Every entry in this file is a machine-learned estimate of what the listed functional would return, not a calculated or measured result. Some random noise has been added.

We consider the nearest-neighbour pair of the Zn-on-Si substitution and the Cd_Si substitutional defect in Si, for which the surrogate HSE06 neutral-state binding energy is 1.63 eV.
Evaluating the pair stabilization energy (energy saved by combining two neutral defects into a neutral complex) for the 1NN complex of Ru occupying one Ge site with one Ta atom in an interstitial position in SiGe (F-43m) with surrogate HSE06 gives 1.5 eV.
At the surrogate HSE06 level, the pairwise binding energy for a single Al interstitial adjacent to the Bi_Ge substitutional defect in germanium (remark: all defects neutral) is 0.5 eV.
In the surrogate HSE06 description of Y on a host lattice site immediately neighbouring vanadium at an interstitial site in germanium, the pair stabilization energy (energy saved by combining two neutral defects into a neutral complex) is about 1.7 eV.
At the surrogate HSE06 level, the neutral binding energy (referenced to the two isolated neutral defects, positive if pairing is favoured) for substitutional Mg on the Ge site in the first coordination shell of the Pd_Si substitutional defect in SiGe, ordered as zinc blende (the real alloy is random) is about 1.63 eV.
